ML-r2SCAN+rVV10 gives amorphous Si62Ga25B13 oxynitride with 23% N (remark: a learned potential made the glass) a Young's modulus of 90 GPa.

ML-r2SCAN+rVV10 gives amorphous La71Co29 oxide (remark: a learned potential made the glass) a Young's modulus of 78 GPa.

ML-r2SCAN+rVV10 gives glassy In₂O₃-SnO₂-SiO₂ (molar ratio 70.9:15.4:13.7) (remark: a learned potential made the glass) a Young's modulus of 106 GPa.

ML-r²SCAN gives amorphous Zr33W67 (remark: a learned potential made the glass; the modulus is about 15% above a fully relaxed glass's) a Young's modulus of 139 GPa.

ML-r2SCAN+rVV10 predicts that amorphous Ti90Hf10 oxide (remark: a learned potential made the glass) has a Young's modulus of 128 GPa.

ML-r²SCAN gives amorphous Co46Zr31Si23 (remark: a learned potential made the glass; the modulus is about 15% above a fully relaxed glass's) a Young's modulus of 145 GPa.

ML-r2SCAN+rVV10 gives amorphous Ta60Ti16La14B10 oxide (remark: a learned potential made the glass) a Young's modulus of 88 GPa.

ML-r²SCAN predicts that melt-quenched amorphous Fe₆₂B₂₁Zn₁₇ (remark: a learned potential made the glass; the modulus is about 15% above a fully relaxed glass's) has a Young's modulus of 152 GPa.

ML-r²SCAN gives amorphous Co78Nb17Al5 (remark: a learned potential made the glass; the modulus is about 15% above a fully relaxed glass's) a Young's modulus of 157 GPa.

ML-r2SCAN+rVV10 gives glassy Zn₄₇Se₃₁Te₂₂ (remark: a learned potential made the glass) a Young's modulus of 38.6 GPa.

ML-r2SCAN+rVV10 gives glassy HfO₂-TiO₂-Bi₂O₃ (molar ratio 43.8:43.8:12.4) (remark: a learned potential made the glass) a Young's modulus of 109 GPa.

ML-r2SCAN+rVV10 predicts that glassy Al₂O₃-HfO₂-SrO-ZrO₂ (molar ratio 49.3:20.9:17.9:11.9) (remark: a learned potential made the glass) has a Young's modulus of 127 GPa.

ML-r2SCAN+rVV10 predicts that glassy HfO₂-Al₂O₃-Sc₂O₃ (molar ratio 78:13.4:8.5) (remark: a learned potential made the glass) has a Young's modulus of 151 GPa.

ML-r2SCAN+rVV10 gives amorphous Al59Y19Si12P10 oxide (remark: a learned potential made the glass) a Young's modulus of 113 GPa.

ML-r2SCAN+rVV10 predicts that glassy TiO₂-B₂O₃-Ta₂O₅ (molar ratio 63.9:29.3:6.8) (remark: a learned potential made the glass) has a Young's modulus of 81 GPa.

ML-r2SCAN+rVV10 gives glassy Nb₂O₅-TeO₂-GeO₂ (molar ratio 35.1:37.8:27) (remark: a learned potential made the glass) a Young's modulus of 61 GPa.